Surrogate-model predictions for possibly hypothetical materials (not first-principles results)

TaRu6Al5 (Cmmm), (0 1 0) slab | ML-r2SCAN meta-GGA | mean of the two principal surface stresses (tension positive): 2.55 N/m
Sr2CaMg2Al2InPd (Pnma) | ML-r2SCAN+rVV10 | imaginary part of the dielectric constant at a wavelength of 633 nm: 21.1
La2AgGa2 (C2/c) | ML-r2SCAN meta-GGA | imaginary part of the interband dielectric function at 1 eV: 36.2
C11H12Sr2O (P2_1) | ML-r2SCAN+rVV10 | speed of sound (longitudinal): 4.14 km s⁻¹